Neither calculated nor measured, every value below is a machine-learned model's estimate of what the named method would find. Some random noise has been added.

The segregation energy (minimum dopant energy over interface sites minus its energy within the semiconductor) for the Ga-on-Si substitution located at the Si(001)/ZrW2 boundary (remark: an idealized interface), according to estimated r2SCAN, is about -1.1 eV.
Note that the estimated HSE06 association energy (energy released on pairing, with all species neutral) for the 1NN complex of Hf on a host lattice site with a single Ta atom replacing Si in Si (Fd-3m) is 2.2 eV.
Here the work of separation (relaxed, with the impurity staying on whichever surface gives the lower energy) for the Pb(001)/calcium hexaboride-type LaB6(111) stack with 1.3e15 atoms/cm² of H between the layers (remark: not checked against measurements) is given by estimated r2SCAN as about 0.0 J/m².
In estimated r2SCAN, the segregation energy (final minus initial energy as the dopant leaves the semiconductor interior for the best interface site) associated with an interface between PtSn4 (relaxed from COD 1522862) and SiGe(110) containing a single S atom replacing Si (remark: an idealized interface) is -2.4 eV.
The estimated HSE06 data give the pair binding energy (energy of the isolated neutral defects minus that of the neutral pair) for zinc-blende ZnSe with the Ru_Zn substitutional defect sitting right next to N at an interstitial site as about 3.6 eV.
When the Mg-on-W substitution and a single Nb atom replacing W on neighbouring sites in bulk 2H-WSe2 is treated with estimated HSE06, the binding energy (neutral pair relative to its separate neutral parts, positive if bound) is about 0.6 eV.
Density functional theory with estimated HSE06 puts the association energy (energy released on pairing, with all species neutral) for the 1NN complex of the Mo-on-Sc substitution with interstitial Ru in Sc2O3 at 0.8 eV.
According to estimated r2SCAN, the segregation energy (dopant energy at the best interface site minus that inside the semiconductor) for one Ga atom in place of a host Ge atom at the boundary between Ge(110) and a film of Ti5Si3 (remark: an idealized interface) equals -0.6 eV.
The value we adopt for the estimated HSE06 binding energy (neutral pair relative to its separate neutral parts, positive if bound) of HfO2 (Pca21) containing Se at a site normally held by O and one Pd atom in an interstitial position as nearest neighbours is about 0.55 eV.
Question: For a pair of adjacent defects in Ge comprising Cr at an interstitial site and a single S interstitial, what is the complex binding energy (sum of the two neutral formation energies minus that of the neutral pair) in estimated HSE06? Answer: about 1.57 eV.
For interstitial Mo at an interface site in the La5Si3/Ge(001) stack (remark: an idealized interface), we find the estimated r2SCAN dopant segregation energy to be about -2.9 eV.
[estimated HSE06] The neutral binding energy (referenced to the two isolated neutral defects, positive if pairing is favoured) for a single Mn atom replacing Si and substitutional As on the Si site side by side in orthorhombic Si2N2O is 5.0 eV.
We report the estimated HSE06 defect-defect binding energy for the Ti_C substitutional defect and an interstitial Mo atom side by side in diamond (remark: all defects neutral) as 3.11 eV.
